# Values estimated by a neural network for materials that may not exist

The H_i defect in ZnCu2SiS4 [I-42m, #121] was studied in an ML model of the study of a defect (r²SCAN, against HSE06's band edges) (remark: further charges may be stable), where its formation energy of the defect with the Fermi level at mid-gap, under growth conditions that favour it equals 2.06 eV.

The Cl_O defect in Ta2ZnO6 [P42/mnm, #136] (under the most favorable growth conditions for the defect) was studied in ML-r²SCAN with HSE06 band edges (remark: further charges may be stable), where its defect formation energy E^f for a mid-gap Fermi level equals 0.96 eV.

The S_Hg defect in HgCaBaS3 [I4/mmm, #139] (under the most favorable growth conditions for the defect) was studied in ML-r²SCAN+rVV10 with HSE06 band edges (remark: further charges may be stable), where its defect formation energy E^f for a mid-gap Fermi level equals 1.24 eV.

Within an ML model of the study of a defect (r²SCAN+rVV10, against HSE06's band edges), the H_i defect in Sr3SbN [Pm-3m, #221] (remark: further charges may be stable) is found to have a formation energy of the defect with the Fermi level at mid-gap, under growth conditions that favour it of 0.13 eV.

The S_i defect in TaBaAsSO5 [Fm-3m, #225] was studied in an ML model of the study of a defect (r²SCAN, against HSE06's band edges) (remark: further charges may be stable), where its formation energy of the defect with the Fermi level at mid-gap, under growth conditions that favour it equals 3.19 eV.

H vacancy in C28H22N4O2 [P-1] (in the growth that favours it most) was studied in ML-r²SCAN with HSE06 band edges (remark: further charges may be stable), where its defect formation energy E^f for a mid-gap Fermi level equals 1.61 eV.

Within ML-r²SCAN with HSE06 band edges, the B_Si defect in Y2BaSi2O7F2 [P-1, #2] (under the most favorable growth conditions for the defect) (remark: further charges may be stable) is found to have a defect formation energy E^f for a mid-gap Fermi level of 0.17 eV.

Within ML-r²SCAN with HSE06 band edges, Sn on Sb's site in Cu2SbAlS4 [I-42m] (in the growth that favours it most) (remark: further charges may be stable) is found to have a defect formation energy E^f for a mid-gap Fermi level of 0.36 eV.

Within an ML model of the study of a defect (r²SCAN, against HSE06's band edges), the P_i defect in TaAuO3 [C2/m, #12] (remark: further charges may be stable) is found to have a formation energy of the defect with the Fermi level at mid-gap, under growth conditions that favour it of 7.00 eV.

Within ML-r²SCAN with HSE06 band edges, the Pr_Ca defect in Hf2Al2Ca2O9 [Pbcn, #60] (under the most favorable growth conditions for the defect) (remark: further charges may be stable) is found to have a defect formation energy E^f for a mid-gap Fermi level of -1.05 eV.

Within an ML model of the study of a defect (r²SCAN, against HSE06's band edges), the I_O defect in V3AlO9 [P21/m, #11] (remark: further charges may be stable) is found to have a formation energy of the defect with the Fermi level at mid-gap, under growth conditions that favour it of 2.09 eV.

Within ML-r²SCAN with HSE06 band edges, the Pt_P defect in CuBaSi2P3 [P21/m, #11] (under the most favorable growth conditions for the defect) (remark: further charges may be stable) is found to have a defect formation energy E^f for a mid-gap Fermi level of 2.16 eV.

Within ML-r²SCAN with HSE06 band edges, the Np_i defect in NpON [C2/m, #12] (under the most favorable growth conditions for the defect) (remark: further charges may be stable) is found to have a defect formation energy E^f for a mid-gap Fermi level of 4.06 eV.

Within ML-r²SCAN+rVV10 with HSE06 band edges, the V_Bi defect in Bi2SrRaFr2 [P-4m2, #115] (under the most favorable growth conditions for the defect) (remark: further charges may be stable) is found to have a defect formation energy E^f for a mid-gap Fermi level of 0.77 eV.

Within ML-r²SCAN with HSE06 band edges, the Li_Na defect in AgNa3O2 [Ibam, #72] (under the most favorable growth conditions for the defect) (remark: further charges may be stable) is found to have a defect formation energy E^f for a mid-gap Fermi level of 0.33 eV.

The F_Se defect in GeAs2Se4 [R-3m, #166] was studied in an ML model of the study of a defect (r²SCAN+rVV10, against HSE06's band edges) (remark: further charges may be stable), where its formation energy of the defect with the Fermi level at mid-gap, under growth conditions that favour it equals 0.72 eV.